Predictions of a model fitted to DFT for real and hypothetical materials (not simulated directly):

Within ML-r²SCAN, Al3 Cs2 F12 Na1 (R-3m) is found to have an electron mass (in the ab plane) of 0.51 m_e. Ba2 Ge1 (Pnma) was studied in ML-r²SCAN, where its resistivity times mean free path along best axis equals 597 ×10⁻¹⁶ Ω m². Dy1 Sn6 Sr1 (Amm2) was studied in ML-r²SCAN, where its states at Fermi level equals 0.416 per eV per atom. Within ML-r²SCAN, P3 Sc2 Y1 (P-3m1) is found to have an interband ε2 (3 eV) of 10.8. Within ML-r2SCAN shifted to the HSE06 gap, Au4 O8 Th1 (C2/c) is found to have a Abbe number of 11.8. Co2ZnPdO6 (P21/c) was studied in ML-r2SCAN shifted to the HSE06 gap, where its direct absorption at 589 nm equals 0.0 per μm. Within ML-r²SCAN, Ag8 Au7 Ti8 V1 Zr8 (P4mm) is found to have a cohesive energy of 4.50 eV/atom. Ca6 Ge1 Zn5 (Cmmm) was studied in ML-r²SCAN, where its permittivity at 633 nm (ε2) equals 10.6. Pa1 Pu1 Rb1 S3 (Cmcm) was studied in ML-r2SCAN+rVV10, where its states at Fermi level equals 0.460 per eV per atom. Within ML-r²SCAN, BaAu4Ge12 (Im-3) is found to have a resistivity times mean free path of 32.3 ×10⁻¹⁶ Ω m². SbZr (Imma) was studied in ML-r²SCAN, where its interband ε2 (1.5 eV) equals 17.3. Be17 Se29 Sr12 (F-43m) was studied in ML-r2SCAN shifted to the HSE06 gap, where its refractive index at long wavelengths equals 2.19.